Machine-learning estimates, not calculations

* cubic TiN (100)/tetragonal LaCuOSe (100) interface: ML-predicted r2SCAN+rVV10 (remark: this method failed a lab check: work of separation) ideal work of separation (W$_{sep}$) 1.1 J m⁻²
* interface between Ir (111) and LiTaO$_3$ (11−20) (lithium niobate type): ML-predicted r2SCAN+rVV10 (remark: this method failed a lab check: a work of adhesion's change between two substrates) separation work 1.4 J m⁻²